Formula	Space group	Functional	Static dielectric constant
CuSb2F12	P-1	ML-r²SCAN+rVV10 and HSE06	4.62
ScCu2BiO2S2	P4mm	ML-DFT-r2SCAN	49.1